These calculated values have been blurred a little, so none is exact

## polar orthorhombic HfO2, +2 state of mobile interstitial Ta, unpaired electrons: 1
approximate r2SCAN results
remark: r2SCAN's barrier changed by +0.33 eV from the smaller supercell to the larger, so it may not be converged in the cell's size
migration energy (along [0 0 1]): 2.46 eV